These calculated values have been blurred a little, so none is exact.

For Sn substituting for Si in atomic plane 3 of the interface between amorphous Ti0.50(Si,Ge)0.50 and Si0.5Ge0.5 (site 1, coordinated by 2 Ge and 2 Si, sample 15), approximate r²SCAN (VASP, relaxed, force limit: 0.01, spin orbit: False) gives the segregation energy relative to the bulk as about 0.13 eV.
The approximate HSE06 + SOC prediction for the segregation energy relative to the bulk of the Al impurity occupying Si site 5 in the amorphous Ti0.50Si0.50 contact film on Si (sample 2, neighbouring atoms: 6 Ti and 3 Si) is -0.68 eV.
Evaluating the segregation energy relative to the bulk for substitutional Ga on Ge site 6 (3 Ti, 1 Ge and 2 Si neighbors) in the amorphous Ti0.33(Si,Ge)0.67 contact film on Si0.5Ge0.5 (sample 3) with approximate r²SCAN (Ansatz, unrelaxed, k points: 4) gives -0.23 eV.
The approximate HSE06 + SOC result for the segregation energy relative to the bulk of As substituting for Si in atomic plane 3 of the interface between amorphous Ti0.50(Si,Ge)0.50 and Si0.5Ge0.5 (site 1, coordinated by 3 Ge and 1 Si, sample 7) is -0.65 eV.
Modelling Sb for Si in plane 1 (site 2, with 2 Mo and 3 Si as neighbours) at a contact of amorphous Mo0.33Si0.67 on Si, sample 1 with approximate HSE06 + SOC, one finds that the segregation energy relative to the bulk is -0.72 eV.
As for Al for Si in plane 2 (site 1, with 4 Si as neighbours) at a contact of amorphous Ti0.33Si0.67 on Si, sample 3, the segregation energy relative to the bulk with approximate r²SCAN (VASP, relaxed) comes out at -0.5 eV.
For the Se impurity occupying Si site 3 in the amorphous Ti0.50Si0.50 contact film on Si (sample 10, neighbouring atoms: 4 Ti and 1 Si), the segregation energy relative to the bulk at the approximate r²SCAN (VASP, relaxed) level of theory is about -2.33 eV.
The segregation energy relative to the bulk obtained with approximate r²SCAN (VASP, relaxed) for S_Si at the a-Ti0.33Si0.67/Si contact (sample 1, plane 1, site 1, neighbours: 2 Ti, 3 Si) is -1.1 eV.
Going by approximate r²SCAN (VASP, relaxed), the segregation energy relative to the bulk for the As impurity occupying Si site 13 in the amorphous Ti0.50Si0.50 contact film on Si (sample 6, neighbouring atoms: 6 Ti and 2 Si) should be about -0.71 eV.
Going by approximate r²SCAN (VASP, unrelaxed, cells: 4, k points: 2), the segregation energy relative to the bulk for substitutional As on Ge site 5 (5 Ti, 1 Ge and 1 Si neighbors) in the amorphous Ti0.33(Si,Ge)0.67 contact film on Si0.5Ge0.5 (sample 2) should be about -1.3 eV.
Going by approximate HSE06 + SOC, the segregation energy relative to the bulk for the selenium impurity in a cavity of the amorphous Ti0.50(Si,Ge)0.50 overlayer at its contact with the Si0.5Ge0.5 substrate (site 3, neighbouring 3 Ti, 1 Ge and 3 Si, sample 10) should be -2.15 eV.
The segregation energy relative to the bulk obtained with approximate r²SCAN (VASP, relaxed) for sample 20 of the junction between Si0.5Ge0.5 and amorphous Ti0.50(Si,Ge)0.50 with S in place of Ge (atomic layer 1, site 3, first coordination shell: 1 Ti, 2 Ge, 1 Si) is -2.17 eV.
The table lists the approximate r²SCAN (VASP, relaxed) segregation energy relative to the bulk for the tin dopant replacing silicon at site 1 of atomic plane 3 (coordinated by 4 Si) at the interface between silicon and amorphous Mo0.33Si0.67, sample 3 as about 0.44 eV.
